Neural-network predictions for materials that may not exist.

Within ML-r²SCAN+rVV10, R-3m PtCoO2(0001) on Fm-3m LaMg3(100) (remark: this method failed a lab check) is found to have a work of separation of 5.60 J/m².

Within ML-r²SCAN+rVV10, an orthorhombic KO(111)/trigonal CdAs₂O₆(101̄0) junction (remark: this method failed a lab check) is found to have a work of separation of 0.69 J/m².

a D88 Ti₅Si₃(0001)/tetragonal ScVO₄(101) junction, lattice match 2 was studied in ML-r²SCAN+rVV10 (remark: this method failed a lab check), where its work of separation equals 2.72 J/m².

a CsCl-type TbMg(110)/rhombohedral Ni₃Se₂(011̄2) junction was studied in ML-r²SCAN+rVV10 (remark: this method failed a lab check), where its work of separation equals 2.78 J/m².

Within ML-r²SCAN+rVV10, a tetragonal NaMgAs(101)/tetragonal Pd₄Se(100) junction (remark: this method failed a lab check) is found to have a work of separation of 2.17 J/m².

Within ML-r²SCAN+rVV10, a cubic YH₂(111)/4H SiC(112̄0) junction (remark: this method failed a lab check) is found to have a work of separation of 2.41 J/m².

Within ML-r²SCAN+rVV10, a CuAu-type NbIr(101)/tetragonal Hf₃Ge₂(100) junction (remark: this method failed a lab check) is found to have a work of separation of 3.97 J/m².

a tetragonal Ni₃P(110)/face-centered cubic Rh(100) junction, lattice match 3 was studied in ML-r²SCAN+rVV10 (remark: this method failed a lab check), where its work of separation equals 3.87 J/m².

an orthorhombic FeAl₃Si₂(001)/rhombohedral NaYS₂(101̄4) junction was studied in ML-r²SCAN+rVV10 (remark: this method failed a lab check), where its work of separation equals 1.05 J/m².

R-3m Ca2PI(10-14) on I-42m Zr3GeO8(001) was studied in ML-r²SCAN+rVV10 (remark: this method failed a lab check), where its work of separation equals 0.96 J/m².

Within ML-r²SCAN+rVV10, Fm-3m VN(100) on I4/mmm Li2CN2(101) (remark: this method failed a lab check) is found to have a work of separation of 0.71 J/m².

Within ML-r²SCAN+rVV10, Fm-3m Cu(111) on Fm-3m Mg2Sn(110) (remark: this method failed a lab check) is found to have a work of separation of 1.99 J/m².

an orthorhombic V₂C(110)/monoclinic InGa₃N₄(010) [wurtzite (11-20)] junction was studied in ML-r²SCAN+rVV10 (remark: this method failed a lab check), where its work of separation equals 3.90 J/m².

Within ML-r²SCAN+rVV10, P-6m2 NbN(10-10) on P63/mmc WSe2(0001) (remark: this method failed a lab check) is found to have a work of separation of 0.41 J/m².

an α-Al(111)/SiO₂(001) [P4₁2₁2] junction was studied in ML-r²SCAN+rVV10 (remark: this method failed a lab check), where its work of separation equals 1.64 J/m².

Within ML-r²SCAN+rVV10, Fm-3m Pt(100) on P42/m PdS(100) (remark: this method failed a lab check) is found to have a work of separation of 2.63 J/m².